Estimated by a model fitted to DFT

{"formula": "hexagonal La2O3", "sg": "P-3m1", "case": "Mg on La's site next to interstitial O", "xc": "ML-HSE06", "remark": "shallow levels aren't counted", "ε(+1/-1) referenced to the valence band edge [eV]": 1.11}
{"formula": "zinc-blende InP", "case": "Lu on the In sublattice as a nearest neighbour of the Te_P substitutional defect", "xc": "estimated HSE06", "binding energy (attraction positive) for Lu_In(0) + Te_P(+1) → Lu_In–Te_P(+1) [eV]": 0.02}
{"formula": "rutile TiO2", "case": "Re substituting Ti and migrating via a Ti vacancy, q = -3", "xc": "surrogate HSE06", "activation energy for migration [eV]": 2.61}
{"formula": "B4 ZnO", "case": "copper replacing a zinc atom paired with zirconium on the zinc site", "xc": "ML-predicted HSE06", "remark": "shallow levels aren't counted", "location of ε(+2/+1) above the valence band edge [eV]": 1.85}